These calculated values have been blurred a little, so none is exact

According to approximate HSE06, the Au_Si-Na_i complex in diamond cubic Si in Fd-3m has a fixed-charge binding energy for Au_Si(-1) + Na_i(+1) + 2 e⁻ → Au_Si–Na_i(-2) of 0.99 eV.
According to approximate HSE06, Mg on Hf's site next to W on Hf's site in monoclinic HfO2 (remark: the host may rearrange around Mg_Hf–W_Hf(+2)) has a binding energy of the +2 complex of -0.11 eV.
According to approximate HSE06, B on Al's site next to a vacancy of Al in 2H-AlN (remark: B_Al–v_Al can rearrange into a lower defect; v_Al can rearrange into a lower defect) has a binding energy (positive if they attract) (B_Al(0) + v_Al(+1) → B_Al–v_Al(+1)) of 0.51 eV.
According to approximate HSE06, the Ca_Y-F_O complex in cubic Y2O3 in Ia-3 has a neutral-state association energy of 5.25 eV.
According to approximate HSE06, the As_Ge-In_Ge pair in germanium has an energy gain upon As_Ge(+1) + In_Ge(-1) → As_Ge–In_Ge(0) of 0.54 eV.
At the approximate HSE06 level, Mg substituting for Si next to C substituting for O in low quartz (SiO2) (remark: C_O–Mg_Si(-4) may not be converged) shows a reaction energy gain for C_O(-2) + Mg_Si(-2) → C_O–Mg_Si(-4) of -3.97 eV.
At the approximate HSE06 level, a complex of a calcium atom occupying an aluminum site and an extra, interstitial copper atom in alpha-Al2O3 in R-3c shows an energy released by the reaction Ca_Al(-1) + Cu_i(+2) → Ca_Al–Cu_i(+1) of 1.25 eV.
At the approximate HSE06 level, an Al_Ga substitution next to zinc at a gallium site in wurtzite GaN in P63mc shows a fixed-charge binding energy for Al_Ga(0) + Zn_Ga(-1) → Al_Ga–Zn_Ga(-1) of 0.5 eV.
According to approximate HSE06, Si on N's site next to interstitial H in β-Si3N4 in P63/m has a fixed-charge binding energy for Si_N(-1) + H_i(+1) → Si_N–H_i(0) of 1.85 eV.
At the approximate HSE06 level, the 1NN complex of As on the Si sublattice with N occupying one C site in 4H-SiC in P63mc shows a defect-pair binding energy for As_Si(+1) + N_C(+1) → As_Si–N_C(+2) of -1.05 eV.
At the approximate HSE06 level, the 1NN complex of one Hf atom in place of a host Zr atom with a vacancy on the Zr sublattice in monoclinic ZrO2 in P21/c (remark: Hf_Zr–v_Zr can rearrange into a lower defect; v_Zr can rearrange into a lower defect) shows a binding energy (positive if they attract) (Fermi level at the conduction band's bottom) of 0.23 eV.
According to approximate HSE06, the Hf_La substitutional defect immediately neighbouring substitutional Y on the La site in A-type La2O3 (remark: a level of Hf_La(0) may be missing) has a charge-conserving binding energy for Hf_La(0) + Y_La(0) → Hf_La–Y_La(0) of 0.69 eV.